{"formula": "CaPd4Au8", "sg": "I4/mmm, no. 139", "xc": "ML-r2SCAN", "minimum plasma frequency [eV]": 4.58}
{"formula": "V2AsP3Se8", "sg": "C2/m, no. 12", "xc": "ML-r²SCAN+rVV10", "minimum plasma frequency [eV]": 0.33}
{"formula": "Ra2PtZn", "sg": "P4/mmm, no. 123", "xc": "ML-r2SCAN", "minimum plasma frequency [eV]": 3.14}
{"formula": "YSc2Se", "sg": "Cmcm, no. 63", "xc": "ML-r2SCAN", "minimum plasma frequency [eV]": 1.27}
{"formula": "Li2Ru2BAs2", "sg": "I4/mmm, no. 139", "xc": "ML-r2SCAN", "minimum plasma frequency [eV]": 2.36}
{"formula": "Ca4ZnAgBi7Pd7", "sg": "Pm, no. 6", "xc": "ML-r2SCAN", "minimum plasma frequency [eV]": 2.68}
{"formula": "Nd4Mn6Fe3Si9", "sg": "C2/m, no. 12", "xc": "ML-r2SCAN", "minimum plasma frequency [eV]": 1.06}
{"formula": "CuRuZn3", "sg": "P21/m, no. 11", "xc": "ML-r2SCAN", "minimum plasma frequency [eV]": 3.23}